# Approximate values from a learned model

Crystal & Symmetry & Case & Functional & Remark & Result \\
\hline
Nb3OF7 & P3m1 & at 300 K & ML-r2SCAN+rVV10 & - & Wigner coherence term as a percentage of total κL 4 \\
CoAl(110) on Li-ended LiAlO2(101) (γ-LiAlO2 structure) & - & - & ML-r2SCAN+rVV10 & this method failed a lab check & metal–substrate work of adhesion Wa (not exceeding 2σ_metal) 0.7 J/m² \\